Estimates for ideal, clean interfaces

Q: What does surrogate r2SCAN+rVV10 give for a film of ScPd3(110) [Pm-3m] on Ta2Se3(10-1) [P2_1/m]?
A: The work of separation is 1.53 J/m².

Q: What does surrogate r2SCAN+rVV10 give for a film of NbN(10-11) [P-6m2] on SrMoO4(001) [I4_1/a] (remark: this method failed a lab check: work of separation)?
A: The work of separation is 2.35 J/m².

Q: What does surrogate r2SCAN+rVV10 give for a film of Ta2AlC(0001) [P6_3/mmc] on MoC(11-20) [P-6m2]?
A: The work of separation is 5.01 J/m².

Task: estimate the surrogate r2SCAN+rVV10 result for a film of IrSi(101) [Pnma] on LaBi(100) [Fm-3m].
Answer: work of separation 1.71 J/m²